Estimated by a model fitted to DFT

the ScPt(110)/OsSb2(110) interface was studied in ML-r2SCAN+rVV10 (remark: this method failed a lab check: work of separation), where its work of separation equals 2.2 J/m².

the CuAu(101)/TiTc(111) interface was studied in ML-r2SCAN+rVV10, where its work of separation equals 3.58 J/m².

the Ba5Ta4O15(0001)/CaMg2As2(0001) interface was studied in ML-r2SCAN+rVV10, where its work of separation equals 0.75 J/m².

Within ML-r2SCAN+rVV10, the PbWO4(001) (scheelite type)–Mg(0001) interface (remark: this method failed a lab check: a work of adhesion's change between two substrates) is found to have a work of separation of 0.77 J/m².

Within ML-r2SCAN+rVV10, the Zn2SiO4(11-20)/ZnTiO3(10-14) interface is found to have a work of separation of 1.45 J/m².

Within ML-r2SCAN+rVV10, the YCu5(10-10)/TaNi2(001) interface is found to have a work of separation of 3.83 J/m².

Within ML-r2SCAN+rVV10, the Ga(001)/SrAg5(0001) interface is found to have a work of separation of 1.68 J/m².

Within ML-r2SCAN+rVV10, Im-3m Na(100) on Pm-3m ScAl3(100) is found to have a work of separation of 1.01 J/m².

Within ML-r2SCAN+rVV10, the NiSi(210) (MnP type)–Au(111) interface (remark: this method has passed no lab check, and failed one on pairs that react) is found to have a work of separation of 2.55 J/m².

the MoP2(010)/Tl(10-10) interface was studied in ML-r2SCAN+rVV10, where its work of separation equals 1.09 J/m².

the TiAl(101)/SnSb2Te4(0001) interface was studied in ML-r2SCAN+rVV10 (remark: this method failed a lab check: work of separation), where its work of separation equals 1.25 J/m².

Within ML-r2SCAN+rVV10, the LaNi2(111)/LiGa(111) interface is found to have a work of separation of 1.81 J/m².

Within ML-r2SCAN+rVV10, the Zn(0001)/TiAlN2(001) [rock salt (100)] interface is found to have a work of separation of 1.58 J/m².

the hexagonal Co(0001)/Na2O(110) interface was studied in ML-r2SCAN+rVV10 (remark: this method failed a lab check: work of separation), where its work of separation equals 1.2 J/m².

the LiGaO2(100) (β-NaFeO2 type)–Pt(111) interface was studied in ML-r2SCAN+rVV10 (remark: this method failed a lab check: a work of adhesion's change between two substrates), where its work of separation equals 2 J/m².

the Ba2PCl(10-14)/NiF2(100) interface was studied in ML-r2SCAN+rVV10, where its work of separation equals 0.84 J/m².

Within ML-r2SCAN+rVV10, the LaInO3(010) (orthorhombic perovskite type)–Nb(110) interface (remark: this method failed a lab check: a work of adhesion's change between two substrates) is found to have a work of separation of 3.38 J/m².

Within ML-r2SCAN+rVV10, the CaMg2Sb2(0001)/cubic ZrO2(111) interface is found to have a work of separation of 0.8 J/m².

Within ML-r2SCAN+rVV10, the TiSb2(112)/Ti3AlC2(0001) interface is found to have a work of separation of 3.52 J/m².

the SrSnO3(010)/BaZrO3(100) interface was studied in ML-r2SCAN+rVV10, where its work of separation equals 3.05 J/m².

Fm-3m LaS(100) on Pbcm PbO(100) was studied in ML-r2SCAN+rVV10 (remark: this method failed a lab check: work of separation), where its work of separation equals 0.52 J/m².

the Pt2B(0001)/K2SiF6(111) interface was studied in ML-r2SCAN+rVV10 (remark: this method failed a lab check: work of separation), where its work of separation equals 0.34 J/m².

the Mg(0001)/ZrSi2(010) interface was studied in ML-r2SCAN+rVV10, where its work of separation equals 2.2 J/m².

the Ti-ended Ti2AlN(0001) (211 MAX type)–Fe(110) interface was studied in ML-r2SCAN+rVV10 (remark: this method has passed no lab check, and failed one on pairs that react), where its work of separation equals 5.2 J/m².

Within ML-r2SCAN+rVV10, the PdCoO2(01-12)/RuAl(100) interface is found to have a work of separation of 3.07 J/m².

Within ML-r2SCAN+rVV10, the Be(0001)/FeB(110) interface is found to have a work of separation of 3.63 J/m².

the MnSb(10-11)/HfGeO4(112) interface was studied in ML-r2SCAN+rVV10 (remark: this method failed a lab check: work of separation), where its work of separation equals 1.25 J/m².

Within ML-r2SCAN+rVV10, the ErMg(111)/Mo5Si3(101) interface is found to have a work of separation of 3.43 J/m².

Within ML-r2SCAN+rVV10, the Ba2HfS4(110)/RbNdO2(10-14) interface is found to have a work of separation of 0.72 J/m².

Within ML-r2SCAN+rVV10, P63/mmc Hf(10-10) on Immm LiC(101) (remark: this method failed a lab check: work of separation) is found to have a work of separation of 1.75 J/m².

Within ML-r2SCAN+rVV10, Im-3m Cr(111) on I41/amd GdVO4(100) (remark: this method failed a lab check: work of separation) is found to have a work of separation of 2.39 J/m².

Within ML-r2SCAN+rVV10, P63/m Nb3Te4(10-10) on Fm-3m KI(100) (remark: this method failed a lab check: work of separation) is found to have a work of separation of 0.46 J/m².